| Crystal | Space group | Case | Functional | Remark | Transition level above valence band (0/-1) [eV] |
|---|---|---|---|---|---|
| C8H4F3B | P21/c | B vacancy | ML-r2SCAN+rVV10 with HSE06 band edges | further charges may be stable | 2.49 |